Surrogate-model predictions for real and hypothetical materials (not first-principles results).

ML-r2SCAN+rVV10 with HSE06 band edges run on trigonal HfS2 (0001) on top of tetragonal TbPO4 (110) (remark: 4f levels left out) finished: conduction offset (film less substrate) = -4.20 eV
ML-r2SCAN+rVV10 with HSE06 band edges run on Fm-3m ScN(100) on P63mc GaN(11-20), fit 3 finished: conduction offset (film less substrate) = -1.23 eV
ML-r2SCAN+rVV10 with HSE06 band edges run on cubic NaCl (110) on top of monoclinic Ta2O5 (100), lattice match 2 finished: conduction offset (film less substrate) = 2.40 eV
ML-r2SCAN+rVV10 with HSE06 band edges run on P3121 GaPO4(0001) on I-42d CuGaS2(101) finished: conduction offset (film less substrate) = 1.56 eV
ML-r2SCAN+rVV10 with HSE06 band edges run on cubic TiNiSn (110) on top of orthorhombic Ag2SO4 (111), lattice match 2 finished: conduction offset (film less substrate) = -0.50 eV
ML-r2SCAN+rVV10 with HSE06 band edges run on orthorhombic Cu2CdSiSe4 (010) on top of trigonal SrZn2P2 (0001) finished: conduction offset (film less substrate) = -0.57 eV
ML-r2SCAN+rVV10 with HSE06 band edges run on tetragonal HfSiO4 (101) on top of cubic GeTe (110), lattice match 3 finished: conduction offset (film less substrate) = 3.55 eV
ML-r2SCAN+rVV10 with HSE06 band edges run on rhombohedral RbHoSe2 (0001) on top of tetragonal NbO2 (101) (remark: 4f levels left out) finished: conduction offset (film less substrate) = 1.98 eV
ML-r2SCAN+rVV10 with HSE06 band edges run on orthorhombic AlInN2 (010) [wurtzite (10-10)] on top of rhombohedral Cr2O3 (10-11), lattice match 2 finished: conduction offset (film less substrate) = -1.52 eV
ML-r2SCAN+rVV10 with HSE06 band edges run on cubic CdF2 (110) on top of cubic Cs2ZrCl6 (100) finished: conduction offset (film less substrate) = -1.01 eV
ML-r2SCAN+rVV10 with HSE06 band edges run on tetragonal AgAuF4 (112) on top of cubic AlAs (110) finished: conduction offset (film less substrate) = -0.71 eV
ML-r2SCAN+rVV10 with HSE06 band edges run on monoclinic Ag2SiS3 (001) on top of tetragonal InGaP2 (112) [zincblende (110)] finished: conduction offset (film less substrate) = 0.09 eV
ML-r2SCAN+rVV10 with HSE06 band edges run on rhombohedral GaF3 (0001) on top of hexagonal ScAl3C3 (0001) finished: conduction offset (film less substrate) = 0.06 eV
ML-r2SCAN+rVV10 with HSE06 band edges run on cubic HoNiSb (100) on top of orthorhombic Rh2S3 (001) (remark: 4f levels left out) finished: conduction offset (film less substrate) = -0.25 eV
ML-r2SCAN+rVV10 with HSE06 band edges run on tetragonal HfO2 (001) on top of rhombohedral RbLuSe2 (11-20) finished: conduction offset (film less substrate) = 0.29 eV
ML-r2SCAN+rVV10 with HSE06 band edges run on P3121 BeF2(10-10) on Fd-3m Ge(110) finished: conduction offset (film less substrate) = 3.43 eV
ML-r2SCAN+rVV10 with HSE06 band edges run on orthorhombic YBO3 (100) on top of cubic RbAu (100), lattice match 2 finished: conduction offset (film less substrate) = 3.63 eV
ML-r2SCAN+rVV10 with HSE06 band edges run on orthorhombic LaScO3 (001) on top of orthorhombic FeSe2 (010), lattice match 2 finished: conduction offset (film less substrate) = 1.78 eV
ML-r2SCAN+rVV10 with HSE06 band edges run on orthorhombic ZnO2H2 (101) on top of 6H SiC (10-10), lattice match 3 finished: conduction offset (film less substrate) = -0.52 eV
ML-r2SCAN+rVV10 with HSE06 band edges run on P4/nmm CaHCl(001) on I4/m Ba2CaWO6(001) finished: conduction offset (film less substrate) = 0.76 eV
ML-r2SCAN+rVV10 with HSE06 band edges run on tetragonal MgF2 (100) on top of rhombohedral BaSnF6 (01-12) finished: conduction offset (film less substrate) = 2.11 eV
ML-r2SCAN+rVV10 with HSE06 band edges run on orthorhombic InGaN2 (010) [wurtzite (10-10)] on top of tetragonal TlInTe2 (110) finished: conduction offset (film less substrate) = -0.05 eV
ML-r2SCAN+rVV10 with HSE06 band edges run on P-3m1 BaMg2P2(0001) on F-43m SiC(111)B finished: conduction offset (film less substrate) = -0.49 eV
ML-r2SCAN+rVV10 with HSE06 band edges run on monoclinic Cu2SiSe3 (010) on top of orthorhombic ScAlN2 (010) [wurtzite (10-10)] finished: conduction offset (film less substrate) = -1.12 eV
ML-r2SCAN+rVV10 with HSE06 band edges run on trigonal MgBr2 (0001) on top of rhombohedral RbPrSe2 (0001) (remark: 4f levels left out) finished: conduction offset (film less substrate) = -2.23 eV
ML-r2SCAN+rVV10 with HSE06 band edges run on Pnnm OsP2(101) on P42/mnm SnO2(100) finished: conduction offset (film less substrate) = 1.10 eV
ML-r2SCAN+rVV10 with HSE06 band edges run on orthorhombic Zn2SnO4 (010) [spinel (110)] on top of cubic RbF (100) finished: conduction offset (film less substrate) = -2.08 eV
ML-r2SCAN+rVV10 with HSE06 band edges run on orthorhombic Sr3Sn2O7 (100) on top of cubic VFeSb (110) finished: conduction offset (film less substrate) = -0.43 eV
ML-r2SCAN+rVV10 with HSE06 band edges run on trigonal CaMg2Bi2 (10-11) on top of tetragonal MgGeAs2 (100) finished: conduction offset (film less substrate) = 0.05 eV
ML-r2SCAN+rVV10 with HSE06 band edges run on cubic KF (100) on top of orthorhombic InGaN2 (010) [wurtzite (10-10)] finished: conduction offset (film less substrate) = 2.18 eV
ML-r2SCAN+rVV10 with HSE06 band edges run on orthorhombic Ta3N5 (110) on top of monoclinic Ta2O5 (100) finished: conduction offset (film less substrate) = -0.38 eV
ML-r2SCAN+rVV10 with HSE06 band edges run on cubic ScNiBi (110) on top of tetragonal Cu2HgGeS4 (001) finished: conduction offset (film less substrate) = 0.01 eV